Estimates for ideal, clean interfaces

- Rh(001) on N-ended MoN(11−20) (δ-MoN structure): ML-estimated r2SCAN+rVV10 (remark: this method has passed no lab check, and failed one on pairs that react) W$_{sep}$ 2.82 J/m^2
- bcc W(110) on top of Pb(110): ML-estimated r2SCAN+rVV10 W$_{sep}$ 2.1 J/m^2
- YbIn(110) on top of Rh(110): ML-estimated r2SCAN+rVV10 W$_{sep}$ 3.93 J/m^2
- NiAl(110) on top of CaS(100): ML-estimated r2SCAN+rVV10 (remark: this method failed a lab check: work of separation) W$_{sep}$ 0.77 J/m^2
- AuSn$_4$(001) on top of GaSb(110): ML-estimated r2SCAN+rVV10 (remark: this method failed a lab check: work of separation) W$_{sep}$ 0.72 J/m^2
- hexagonal NbN(10$\bar{1}$0) on top of Zn$_2$V$_2$O$_7$(110): ML-estimated r2SCAN+rVV10 (remark: this method failed a lab check: work of separation) W$_{sep}$ 0.95 J/m^2
- Fm-3m VN(100) on Cmcm TiSi2(010): ML-estimated r2SCAN+rVV10 W$_{sep}$ 2.29 J/m^2
- LiTl(110) on top of Al(111): ML-estimated r2SCAN+rVV10 W$_{sep}$ 1.2 J/m^2
- Co$_2$FeAl(111) on top of Zr$_5$Si$_3$(0001): ML-estimated r2SCAN+rVV10 W$_{sep}$ 4.19 J/m^2
- Be(0001) on top of Ta(110): ML-estimated r2SCAN+rVV10 W$_{sep}$ 4.42 J/m^2
- CoGa(110) on top of Zr$_3$O(10$\bar{1}$1): ML-estimated r2SCAN+rVV10 W$_{sep}$ 3.08 J/m^2
- Au(001) on Sc-ended ScB2(0001) (aluminium diboride structure): ML-estimated r2SCAN+rVV10 (remark: this method has passed no lab check, and failed one on pairs that react) W$_{sep}$ 3.88 J/m^2